Machine-learning estimates, not calculations

{"compound": "tetragonal Ta2Ni (110)/cubic RbCaF3 (110)", "method": "surrogate r2SCAN+rVV10", "remark": "this method failed a lab check: work of separation", "work of separation (WoS) [J/m2]": 1.25}
{"compound": "tetragonal TiAl3 (001)/tetragonal SnF4 (001)", "method": "surrogate r2SCAN+rVV10", "remark": "this method failed a lab check: work of separation", "work of separation (WoS) [J/m2]": 2.13}
{"compound": "cubic Fe (111)/hexagonal Mg (10-11)", "method": "surrogate r2SCAN+rVV10", "work of separation (WoS) [J/m2]": 2.51}
{"compound": "cubic LaMg2 (111)/cubic LaH2 (111)", "method": "surrogate r2SCAN+rVV10", "work of separation (WoS) [J/m2]": 1.25}
{"compound": "tetragonal TiAl3 (101)/hexagonal ZnS (10-10)", "method": "surrogate r2SCAN+rVV10", "remark": "this method failed a lab check: work of separation", "work of separation (WoS) [J/m2]": 1.58}
{"compound": "CuZn(110) on SiO2(101) (α-cristobalite structure)", "method": "surrogate r2SCAN+rVV10", "remark": "this method failed a lab check: a work of adhesion's change between two substrates", "interfacial cleavage energy [J/m2]": 0.29}
{"compound": "Fm-3m ThN(100) on Imm2 Cu2GeTe3(121)", "method": "surrogate r2SCAN+rVV10", "work of separation (WoS) [J/m2]": 1.58}
{"compound": "tetragonal IrO2 (101)/cubic YSb (100)", "method": "surrogate r2SCAN+rVV10", "work of separation (WoS) [J/m2]": 2.46}
{"compound": "Pd (111) on Ti-terminated Ti2SnC (0001)", "method": "surrogate r2SCAN+rVV10", "remark": "this method has passed no lab check, and failed one on pairs that react", "interfacial cleavage energy [J/m2]": 5.48}
{"compound": "Ti (0001) on Co-terminated CoSi (111)", "method": "surrogate r2SCAN+rVV10", "remark": "this method has passed no lab check, and failed one on pairs that react", "interfacial cleavage energy [J/m2]": 4.57}
{"compound": "tetragonal IrO2 (110)/rhombohedral Bi2Te2S (0001)", "method": "surrogate r2SCAN+rVV10", "remark": "this method failed a lab check: work of separation", "work of separation (WoS) [J/m2]": 0.64}
{"compound": "monoclinic TaSb2 (001)/rhombohedral ZnSnF6 (01-12)", "method": "surrogate r2SCAN+rVV10", "remark": "this method failed a lab check: work of separation", "work of separation (WoS) [J/m2]": 1.99}
{"compound": "cubic Cr (110)/tetragonal AlInP2 (100) [zincblende (110)]", "method": "surrogate r2SCAN+rVV10", "remark": "this method failed a lab check: work of separation", "work of separation (WoS) [J/m2]": 2.65}
{"compound": "P-3m1 CaCd2Sb2(10-11) on P42/mnm TiO2(100)", "method": "surrogate r2SCAN+rVV10", "work of separation (WoS) [J/m2]": 0.61}
{"compound": "rhombohedral PtCoO2 (01-12)/cubic FeCo (110)", "method": "surrogate r2SCAN+rVV10", "work of separation (WoS) [J/m2]": 3.19}
{"compound": "Fm-3m Cu(100) on Fm-3m Fe3Al(100)", "method": "surrogate r2SCAN+rVV10", "work of separation (WoS) [J/m2]": 3.13}
{"compound": "Pm-3m YbHg(110) on Fm-3m Li2Se(111)", "method": "surrogate r2SCAN+rVV10", "remark": "this method failed a lab check: work of separation", "work of separation (WoS) [J/m2]": 0.82}
{"compound": "tetragonal AgYTe2 (001)/cubic SrSe (100)", "method": "surrogate r2SCAN+rVV10", "work of separation (WoS) [J/m2]": 0.33}
{"compound": "cubic GeTe (100)/tetragonal ZnGa2Te4 (001)", "method": "surrogate r2SCAN+rVV10", "work of separation (WoS) [J/m2]": 0.72}
{"compound": "cubic YPtSb (110)/orthorhombic Ca3SiO (001)", "method": "surrogate r2SCAN+rVV10", "work of separation (WoS) [J/m2]": 1.54}
{"compound": "R-3m ScAlCO(10-11) on P42/mnm SnO2(110)", "method": "surrogate r2SCAN+rVV10", "work of separation (WoS) [J/m2]": 2.43}
{"compound": "Fm-3m ThGe(100) on I4/mcm Mo5Si3(100)", "method": "surrogate r2SCAN+rVV10", "work of separation (WoS) [J/m2]": 3.1}
{"compound": "R32 Ni3Se2(10-11) on I4/mcm Ba3TiS5(001)", "method": "surrogate r2SCAN+rVV10", "remark": "this method failed a lab check: work of separation", "work of separation (WoS) [J/m2]": 0.86}
{"compound": "cubic Cu (111)/orthorhombic CaNb2O4 (011)", "method": "surrogate r2SCAN+rVV10", "remark": "this method failed a lab check: work of separation", "work of separation (WoS) [J/m2]": 1.72}